Estimated by a model fitted to DFT

Ge, carbon interstitial next to a substitutional bismuth impurity / surrogate hybrid DFT (HSE06) (remark: shallow levels aren't counted) / acceptor ionization energy (0/1−): 0.63 eV
HfO2 (Pca21), W on Hf's site next to a vacancy of O / ML-estimated hybrid DFT (HSE06) (remark: shallow levels aren't counted) / donor level (1+/0) above Ev: 3.77 eV
GaSb, oxygen-on-antimony substitution next to a magnesium-on-gallium substitution / ML-hybrid DFT (HSE06) (remark: shallow levels aren't counted) / acceptor ionization energy (0/1−): 0.61 eV
quartz (SiO2) (P3221, No. 154), strontium-on-silicon substitution next to a tin-on-silicon substitution / ML-hybrid DFT (HSE06) (remark: shallow levels aren't counted) / acceptor ionization energy (0/1−): 2.8 eV